## Pnma CaSc2O4(001) on P-3m1 MgCl2(0001)
ML-r2SCAN+rVV10 with HSE06 band edges results
barrier height for holes going from CaSc2O4 to MgCl2: 2.50 eV

## amorphous GaSiTeSe (atomic ratio Ga:Si:Te:Se = 5:13:78:4)
an ML model of a learned potential results
dens.: 5.07 g/cc

## Ta2Se2O11 [C2/c, No. 15], V_O× defect, O-rich
ML-HSE06 results
formation enthalpy: 1.22 eV

## TiH2 on AlN(10-10)
ML-r2SCAN with HSE06 band edges results
remark: this method failed a lab check
Schottky barrier height for electrons: 2.35 eV

## BeZrN2 [Pna2_1, No. 33]
ML-r2SCAN, without spin-orbit coupling, over all directions results
electron effective mass m*: 1.07 m₀

## BiAsO3 [Cc], (22-3) surface
ML-r²SCAN results
VBM depth below vacuum: 5.63 eV

## Mg0.0625Cd0.9375Se/gallium antimonide heterojunction, coherently strained to (110)-oriented GaSb
ML-HSE06 + spin-orbit coupling results
remark: this method failed a lab check
barrier height for electrons going from Cd0.9375Mg0.0625Se to GaSb: 0.62 eV

## Ba3V2O7 [I4/mmm], (001) surface
ML-r²SCAN results
work function Φ: 1.46 eV

## RhGa on ZnS(001)
ML-r²SCAN results
interfacial energy γ: 1.22 J/m^2

## Hf2TiInN [P4/mmm, No. 123]
ML-r²SCAN results
estimated energy gap: 0.00 eV

## (20-23) CsLuAu2Ge2 surface [P6_3/mmc, No. 194]
ML-PBEsol results
work function Φ: 3.27 eV

## GeIrCuGa [Pmmm, No. 47]
ML-r²SCAN results
ħω_p: 6.03 eV

## Sr2Cu7Ga [P-4m2, No. 115]
ML-r²SCAN results
estimated energy gap: 0.00 eV

## P in the Cu matrix (T = 550 K)
ML-r²SCAN results
free energy change per solute atom on segregation from the bulk to grain boundaries: -0.87 eV

## Ga2SiSe [I-42d], (101) surface
ML-r²SCAN results
surface energy γ: 0.79 J/m^2

## TaRh2B2 [P3_121, No. 152]
ML-r²SCAN results
elastic shear modulus: 90 GPa

## La2YScS4 [P2/m, No. 10]
ML-HSE06 results
estimated energy gap: 0.00 eV

## C15H14Br3O2Pd [P-1, No. 2]
ML-HSE06 results
estimated energy gap: 2.58 eV

## MoSeS [P-3m1, No. 164], N_S defect
an ML model of the study of a defect (r2SCAN+rVV10, against HSE06's band edges) results
remark: further charges may be stable
ΔEf of the defect at midgap under optimal growth conditions for its formation: 1.21 eV

## a-HfWZnOx (Hf:W:Zn = 81:10:9)
ML-r2SCAN+rVV10 results
remark: a learned potential made the glass
per-atom formation energy: -3.39 eV per atom

## NiRu3Te8 [R-3]
ML-r²SCAN results
elastic shear modulus: 69 GPa

## W [Im-3m], dilute La solute
ML-r²SCAN results
impurity solution energy relative to its pure element: 4.82 eV

## amorphous AlInAs (atomic ratio Al:In:As = 25:6:69)
ML-r2SCAN+rVV10 results
remark: a learned potential made the glass
dens.: 4.67 g/cc

## fcc Pd, Co in dilute solid solution
ML-r²SCAN results
impurity solution energy relative to its pure element: -0.13 eV

## Ca4V4O11 [C2/m]
ML-r²SCAN results
elastic shear modulus: 83 GPa

## Cs3V3Pb2N3O7 [P2_12_12_1, No. 19]
ML-r²SCAN results
hole effective mass mp*: 10.7 m₀

## (0001) Nd2Sc4Ti4O17 surface [R-3, No. 148]
ML-r²SCAN results
surface energy γ: 1.13 J/m^2

## amorphous Al23.4Hf19.9O20.4N36.3
ML-r2SCAN+rVV10 results
remark: a learned potential made the glass
per-atom formation energy: -2.18 eV per atom

## monolayer PdSe2 on ZrSiSe
ML-r2SCAN+rVV10 results
rigid work of separation: 0.27 J/m^2

## BiInTa2O8 [P-1, No. 2]
ML-r2SCAN+rVV10 results
elastic shear modulus: 73 GPa

## Nb3Al2Cu5Si6Ge4 [P-6, No. 174]
ML-r²SCAN results
ħω_p: 2.93 eV

## amorphous W18Si9.3O72.7
ML-r2SCAN with HSE06's shift results
remark: a learned potential made the glass; this method failed a lab check
estimated Tauc gap energy ET: 4.16 eV